Estimates for ideal, clean interfaces

Crystal; Theory; Remark; Work of separation [J/m²]
SnS(100) with a Nd2O3(01-11) overlayer; estimated r2SCAN+rVV10; -; 0.57
Cr5B3(101) with a PtGe(001) overlayer; estimated r2SCAN+rVV10; -; 3.72
TbN(100) with a CuAlS2(101) overlayer; estimated r2SCAN+rVV10; -; 0.93
LiCoO2(10-14) with a SiGe(110) overlayer; estimated r2SCAN+rVV10; -; 1.35
MgSiN2(120) with a B6P(01-12) overlayer; estimated r2SCAN+rVV10; -; 3.1
ScTaO4(010) with a MgH2(101) overlayer; estimated r2SCAN+rVV10; -; 1.17
Zn2V2O7(110) with a Cd(0001) overlayer; estimated r2SCAN+rVV10; this method failed a lab check: work of separation; 0.59
ZnO2H2(001) with a TaSi2(10-11) overlayer; estimated r2SCAN+rVV10; this method failed a lab check: work of separation; 1.54